# Output of a DFT surrogate for real and hypothetical materials (not simulated directly)

According to ML-r2SCAN+U, tetragonal W$_{2}$Ni$_{20}$Fe$_{3}$Zn$_{3}$O$_{32}$ (P4/mmm) has a m$_{h}$* of 12.5 m0.
According to ML-r²SCAN, orthorhombic Ga$_{3}$Pt$_{9}$Er$_{2}$ (Cmcm) (remark: 4f levels left out) has a predicted electronic band gap of 0.00 eV.
At the ML-r²SCAN level, monoclinic Tb$_{3}$InO$_{3}$S$_{3}$ (P2/m) (at T = 300 K) shows a phonon thermal conductivity of the isotopically pure crystal of 3.7 W/(m K).
According to ML-r²SCAN, Zn2Ti3O8 (P31c) has a m$_{h}$* of 3.6 m0.
According to ML-r2SCAN+rVV10, the (011) surface of Cs2MgCd2Te4 (Ibam) has a surface energy γ of 0.34 J/m2.
At the ML-r²SCAN level, a neutral As vacancy in AcAsO4 (C2/m) (As-rich) shows a ΔE$_{f}$ of 8.94 eV.
At the ML-r²SCAN level, Tl in the Cu matrix (T = 450 K) shows a free energy of grain boundary segregation of -0.76 eV.
According to ML-r2SCAN+rVV10, Mo(110)/CeO$_{2}$(111) (remark: this method failed a lab check) has an interfacial cleavage energy of 2.49 J/m2.